## amorphous zinc tantalum oxide (Zn0.71Ta0.29O1.435)
ML-r2SCAN+rVV10 results
remark: a learned potential made the glass
density (d): 6.70 g cm⁻³

## amorphous Te-Sb-Si-Mg (36 at.% Sb, 16 at.% Si and 8 at.% Mg, balance Te)
ML-r2SCAN+rVV10 results
remark: a learned potential made the glass
formation energy: -0.05 eV atom⁻¹

## film of hexagonal CaAgP(10-10) on zircon-type GdVO4(100)
ML-r2SCAN+rVV10 with HSE06 band edges results
remark: 4f levels left out
VBO (CaAgP relative to GdVO4): 4.26 eV

## hexagonal Cs2Sr(TeO3)2 (space group #174)
ML-r²SCAN results
clamped-ion permittivity ε_∞ computed with the r2SCAN functional: 2.98

## LaCr2Si2 (space group I4/mmm)
ML-r²SCAN results
formation energy: -0.50 eV atom⁻¹

## KMgF3 (space group Pm-3m), interstitial H
ML-r2SCAN with HSE06 band edges results
remark: further charges may be stable
E(-/0) - E_VBM: 7.12 eV

## orthorhombic TiZn5FeRh (space group #62)
ML-r²SCAN results
formation energy: -0.22 eV atom⁻¹

## Cd(0001)–Bi2O3(−101) interface
ML-r2SCAN+rVV10 with HSE06 band edges results
electron injection barrier: 1.29 eV

## PbSO3 (space group R3m)
ML-r²SCAN results
clamped-ion permittivity ε_∞ computed with the r2SCAN functional: 4.07

## hexagonal Cs2PdF6 (space group #186)
ML-r2SCAN+rVV10 results
formation energy: -2.40 eV atom⁻¹

## rhombohedral BiScTe3 (space group #160), Au incorporated on the Sc sublattice (Au_Sc)
ML-r2SCAN+rVV10 with HSE06 band edges results
remark: further charges may be stable
E(0/+) - E_VBM: 0.01 eV

## tetragonal dimolybdenum nitride (Mo2N) (space group #141), (001) slab
ML-GGA-PBEsol results
E_vac − E_F: 3.85 eV

## double perovskite strontium nickel tungstate (space group #87)
ML-r2SCAN+U results
conduction-band effective mass: 3.0 m_e

## tetragonal Ca5Sb3F (space group #140)
ML-r2SCAN+rVV10 results
effective hole mass: 0.32 m_e

## amorphous Fe55Nb45 oxide
ML-r2SCAN+rVV10 results
remark: a learned potential made the glass
formation energy: -2.52 eV atom⁻¹

## tetragonal NbAs(001)/tetragonal Hf3Si2(110) interface
ML-r2SCAN+rVV10 results
remark: this method failed a lab check
ideal work of separation: 4.52 J/m2